Estimates, from a fitted model

Columns: ML-estimated atomic volume [Å³]; ML-estimated thermal conductivity [W/mK]
Sm3Mn4Sn4 intermetallic | 23 2.17
CsRu2Br5 | 29 0.73
K3LiW2O8 [C2/c] | 16.7 1.39
LiSrH6V4O2F4 | 9.7 2.45
CsVI0.6Cl2.4 [P63/mmc] | 29 0.82
Rb3SBr | 40 0.93
cadmium niobium sulfide (Cd2Nb2S7) | 22 1.16
K6Zn3Si4Ni2O16 | 14.6 2.10
SnEr2ZnS5 [I4/mcm] | 22 1.05
LaZrO4 [I41/amd] | 14.1 3.27
Mg5Ir intermetallic [F-43m] | 19.8 19.2
NiC2O2N8H4 | 10.5 2.67
LiEuP2H4CO7 | 10.7 1.73
Cd7Se2Cl6O8 | 18.6 1.16
Rb3Rh7 intermetallic [Cmmm] | 22 18.2
Ni2TmB2N | 10.4 20.2